Output of a DFT surrogate for known or invented materials (not simulated directly).

1. HgMnTi2(001) surface in No. 123: ML-r2SCAN surface energy 1.43 J/m^2
2. Bi2GdO4Cl in No. 123, temperature: 300 K: ML-r2SCAN lattice thermal conductivity κ_l in the absence of isotopic disorder 6.5 W/mK
3. AuCsS in No. 51: ML-r2SCAN r2SCAN high-frequency relative permittivity 4.38
4. Ni2CoTi3P6O24 in No. 146: ML-r2SCAN+U predicted band gap 2.25 eV
5. InCsTe2 in No. 166: ML-r2SCAN+rVV10 κ_L (avg., isotopically pure, 300 K, r2SCAN-BTE) 0.94 W/mK
6. Zr3NiO6 in No. 146, neutral O monovacancy (V_{O}), O-rich regime: ML-r2SCAN energy of formation 5.76 eV
7. Al8Sb4AsP3 in P213: ML-r2SCAN predicted band gap 1.53 eV
8. MoLiO3(11-20) surface in No. 161: ML-r2SCAN+rVV10 WF 4.78 eV
9. Ag6Al2Zr5 in No. 65: ML-r2SCAN elastic shear modulus 47.0 GPa
10. Y8Zr3Se4S in R-3m: ML-r2SCAN plasma energy ħω_p 1.99 eV
11. NiSc on amorphous HfO2 with 7 O/nm² between them: ML-r2SCAN (remark: a learned potential made the glass) unrelaxed W_sep 3.68 J/m^2
12. CaH2GeSe4 in No. 152, substitutional K impurity at the Ca site (K_{Ca}): ML-HSE06 (remark: further charges may be stable) acceptor ionization energy (0/−1) 0.37 eV
13. Pd (110)/1L MoTe2: ML-r2SCAN+rVV10 with HSE06 band edges (remark: this method failed a lab check) n-type Schottky barrier 0.85 eV
14. NaCs2S(21-30) surface in No. 194: ML-r2SCAN WF 1.72 eV
15. B impurity in Rh at T = 500 K: ML-r2SCAN free energy of grain boundary segregation -1.21 eV
16. W2V2Mn3O12 in No. 2: ML-r2SCAN+U formation enthalpy -2.26 eV/atom
17. non-crystalline (Al2O3)0.92(Ta2O5)0.08: ML-r2SCAN+rVV10 (remark: a learned potential made the glass) ΔE_f -3.21 eV/atom
18. GaPd2Tm2 in No. 127, Ga/Pd site exchange, charge: 0: ML-r2SCAN close anti-site pair energy 1.07 eV
19. non-crystalline (La2O3)0.53(Al2O3)0.209(SiO2)0.261: ML-r2SCAN (remark: a learned potential made the glass) predicted bandgap with tail states 4.19 eV
20. Ba2CaGe2 in C2/m: ML-r2SCAN formation enthalpy -0.64 eV/atom
21. AlBiO3 in No. 62, Al/Bi site exchange, charge: 0: ML-r2SCAN close anti-site pair energy 3.96 eV
22. Tb4Ga2O9 in P21/c: ML-r2SCAN (remark: without LO-TO splitting) highest phonon wavenumber at q = 0 (without LO–TO splitting) 798 cm^-1
23. Ca2SeO(10-17) surface in No. 166, from the bulk band edges: ML-r2SCAN ionization energy 4.61 eV
24. Pt (111) deposited on δ-MoN-structured MoN (10−11): ML-r2SCAN+rVV10 (remark: this method failed a lab check) interface separation energy 3.76 J/m^2
25. Pt (111) deposited on Sc-terminated aluminium diboride-structured ScB2 (0001): ML-r2SCAN+rVV10 (remark: this method failed a lab check) interface separation energy 5.53 J/m^2
26. Ga2AgPSe2(116) surface in No. 119: ML-r2SCAN+rVV10 surface energy 0.66 J/m^2
27. Ga2Au2Ca in No. 129: ML-r2SCAN elastic shear modulus 20.4 GPa
28. In3Sc2Ca in No. 63: ML-r2SCAN plasma energy ħω_p 2.68 eV
29. CoOs3Ti in No. 221: ML-PBEsol elastic shear modulus 154 GPa
30. La2CoO4 in No. 15: ML-r2SCAN+U and HSE06 ε_∞ 4.50
31. In4Mn2Ba2B2Te6Se7 in No. 160: ML-r2SCAN+rVV10 predicted band gap 0.93 eV
32. Y3Cd on amorphous Al2O3 with 7 O/nm² between them: ML-r2SCAN (remark: a learned potential made the glass; this method failed a lab check) effective workfunction Φ_eff 3.22 eV